{"compound": "GeNa2PbS4", "space_group": "I-42m", "method": "ML-r2SCAN", "polaron effective mass mp* (holes) [m0]": 1.78}
{"compound": "CdBe2N2", "space_group": "P-3m1", "method": "ML-r2SCAN", "polaron effective mass mp* (holes) [m0]": 1.29}
{"compound": "BeMgSe2", "space_group": "Pmn21", "method": "ML-r2SCAN", "polaron effective mass mp* (holes) [m0]": 0.97}
{"compound": "BaCaMg2S8Sr4", "space_group": "Cm", "method": "ML-r²SCAN+rVV10 and r²SCAN", "polaron effective mass mp* (holes) [m0]": 1.86}
{"compound": "CuGaS3Zn", "space_group": "I212121", "method": "ML-r2SCAN", "polaron effective mass mp* (holes) [m0]": 0.93}
{"compound": "Ca5SrTe6", "space_group": "C2/m", "method": "ML-r²SCAN+rVV10 and r²SCAN", "polaron effective mass mp* (holes) [m0]": 0.66}
{"compound": "GdLu2Al9S18", "space_group": "P-1", "method": "ML-r2SCAN", "polaron effective mass mp* (holes) [m0]": 2.67}
{"compound": "ScInWO6", "space_group": "P42nm", "method": "ML-r2SCAN", "polaron effective mass mp* (holes) [m0]": 4.2}
{"compound": "BaZnS2", "space_group": "Pmc21", "method": "ML-r2SCAN", "polaron effective mass mp* (holes) [m0]": 1.87}
{"compound": "ErP5", "space_group": "P21/m", "method": "ML-r2SCAN", "polaron effective mass mp* (holes) [m0]": 0.60}
{"compound": "CoKO2", "space_group": "P63/mmc", "method": "ML-r²SCAN+U", "polaron effective mass mp* (holes) [m0]": 6.8}
{"compound": "GeHfO4", "space_group": "P21/c", "method": "ML-r2SCAN", "polaron effective mass mp* (holes) [m0]": 4.4}
{"compound": "Tl2SnGe2S6", "space_group": "P-3", "method": "ML-r²SCAN+rVV10 and r²SCAN", "polaron effective mass mp* (holes) [m0]": 1.91}
{"compound": "Li8N2S", "space_group": "I41md", "method": "ML-r2SCAN", "polaron effective mass mp* (holes) [m0]": 6.7}
{"compound": "InAl7N8", "space_group": "Cm", "method": "ML-r2SCAN", "polaron effective mass mp* (holes) [m0]": 2.94}
{"compound": "O8STe3", "space_group": "P-1", "method": "ML-r²SCAN+rVV10 and r²SCAN", "polaron effective mass mp* (holes) [m0]": 7.0}